| crystal | symmetry | system | method | remark | result |
|---|---|---|---|---|---|
| ScMnRuGe₂ | #119 | - | ML-r²SCAN | - | reflectivity at 650 nm 52.2 % |
| NaCaAs | P-62m | - | ML-HSE | - | optical anisotropy Δn 0.021 |
| Sc₂FeGe | #123 | - | ML-r²SCAN | - | imaginary part of the dielectric constant due to interband transitions at 3 eV 14.5 |
| BaTiPdP₂ | #51 | - | ML-r²SCAN | - | elastic tensor component C13 48 GPa |
| Fe₂Pd₂O₇ | #227 | - | ML-r2SCAN+U | - | average phonon frequency ⟨ω⟩ 385 1/cm |
| Sm₆ThSn₂S₁₅ | #62 | - | ML-r2SCAN+rVV10 and r2SCAN | - | wavenumber of the highest-lying longitudinal polar phonon 367 1/cm |
| Ca₅Mn₃V₃F₂₅ | #2 | - | ML-r2SCAN+U shifted to the HSE06 gap | - | birefringence value (Δn) at λ = 589 nm 0.040 |
| Ba₂NiSnO₄ | #10 | - | ML-r2SCAN+U | - | formation energy per atom including spin-orbit coupling -2.07 eV/atom |
| amorphous tellurium aluminum titanium oxide (Al/(Te+Al+Ti) = 0.19, Ti/(Te+Al+Ti) = 0.06) | - | - | ML-r2SCAN+rVV10 | a learned potential made the glass | mean bond length 1.910 Å |
| In₃BiC | #11 | - | ML-r2SCAN+rVV10 | - | average elastic wave velocity vm 1.65 km s⁻¹ |
| La₂Mg₄PdCu | #38 | - | ML-r²SCAN | - | optical dielectric constant (real part, 633 nm) -10.2 |
| La₃Pt₄Ge₂Si₂ | #71 | - | ML-r²SCAN | - | average elastic wave velocity vm 2.18 km s⁻¹ |
| orthorhombic NiGe (001) deposited on hexagonal GaN (112̄0), coincidence cell 2 | - | - | ML-r2SCAN+rVV10 | - | shortest distance across the interface 1.90 Å |
| FeAuCl4 | C2/c | - | ML-HSE | - | estimated smallest direct band-gap energy Eg,dir 2.20 eV |
| barium orthoborate | #12 | - | ML-r²SCAN | - | cell volume per atom 16.2 Å³ per atom |
| ZnCeCSe | #160 | point defect Hᵢ | ML-r2SCAN+rVV10, against HSE06's band edges | - | distance of the deepest charge transition level from the closer band edge 0.423 eV |